Estimated by a model fitted to DFT

trigonal GeO₂(101̄0) covered by BaAg₅(0001)
functional: ML-estimated r2SCAN+rVV10
remark: this method failed a lab check: work of separation
W_sep: 2.64 J m⁻²

GaSe(0001) (P6₃/mmc) covered by HoS(100)
functional: ML-estimated r2SCAN+rVV10
remark: this method failed a lab check: work of separation
W_sep: 0.56 J m⁻²

Al(001)/Mo₂C(101) interface
functional: ML-estimated r2SCAN+rVV10
remark: this method has passed no lab check, and failed one on pairs that react
W_sep: 3.74 J m⁻²

Ga(001) covered by ScRh₃(110)
functional: ML-estimated r2SCAN+rVV10
W_sep: 4.15 J m⁻²

FeSn(101̄0) covered by α-W(111)
functional: ML-estimated r2SCAN+rVV10
W_sep: 3.68 J m⁻²

Fe(110) on Sr2TiO4(001) (K2NiF4 structure)
functional: ML-estimated r2SCAN+rVV10
remark: this method failed a lab check: a work of adhesion's change between two substrates
W_sep: 1.12 J m⁻²

Os(0001)/BaO-terminated BaSnO₃(001) interface
functional: ML-estimated r2SCAN+rVV10
remark: this method failed a lab check: a work of adhesion's change between two substrates
W_sep: 0.76 J m⁻²

PbI₂(0001) covered by Hf(0001)
functional: ML-estimated r2SCAN+rVV10
remark: this method failed a lab check: work of separation
W_sep: 0.87 J m⁻²

Ru(0001) covered by TiTc(110)
functional: ML-estimated r2SCAN+rVV10
W_sep: 5.47 J m⁻²

Cu₂ZnGeSe₄(001) covered by HfSe₃(001)
functional: ML-estimated r2SCAN+rVV10
W_sep: 0.35 J m⁻²

FeSi(110) covered by ScPtSb(110)
functional: ML-estimated r2SCAN+rVV10
W_sep: 3.23 J m⁻²

Os(101̄0) covered by GdSb(100)
functional: ML-estimated r2SCAN+rVV10
W_sep: 3.17 J m⁻²

Pd(111)/Ta-terminated tungsten carbide-structured TaN(101̄1) interface
functional: ML-estimated r2SCAN+rVV10
remark: this method has passed no lab check, and failed one on pairs that react
W_sep: 5 J m⁻²

LiI(111) covered by LuNbO₄(010)
functional: ML-estimated r2SCAN+rVV10
W_sep: 0.46 J m⁻²

P4/mmm NbRu(101) on P212121 GeF2(011)
functional: ML-estimated r2SCAN+rVV10
remark: this method failed a lab check: work of separation
W_sep: 1.9 J m⁻²

Pm-3m PdCu3(100) on Pm-3m HoRh(110)
functional: ML-estimated r2SCAN+rVV10
W_sep: 3.18 J m⁻²

AcH₂(110) covered by Mo₂C(010)
functional: ML-estimated r2SCAN+rVV10
W_sep: 1.95 J m⁻²

ErAs(100) covered by Pt₂Si₃(101̄0)
functional: ML-estimated r2SCAN+rVV10
W_sep: 1.51 J m⁻²

Pt₃Ge₂(100) covered by Cd(0001)
functional: ML-estimated r2SCAN+rVV10
W_sep: 2.27 J m⁻²

FeAl₆(001) covered by Cr₅B₃(101)
functional: ML-estimated r2SCAN+rVV10
W_sep: 4.46 J m⁻²

Bi₂Se₃(0001) covered by ScPt(110)
functional: ML-estimated r2SCAN+rVV10
remark: this method failed a lab check: work of separation
W_sep: 1.2 J m⁻²

TiAl(101) covered by Ni(110)
functional: ML-estimated r2SCAN+rVV10
W_sep: 4.94 J m⁻²

Immm V3B4(112) on P-62m Pd2Si(10-10)
functional: ML-estimated r2SCAN+rVV10
W_sep: 3.32 J m⁻²

Bi₂Se₃(0001) covered by Bi₂Se₃O₁₀(100)
functional: ML-estimated r2SCAN+rVV10
W_sep: 0.19 J m⁻²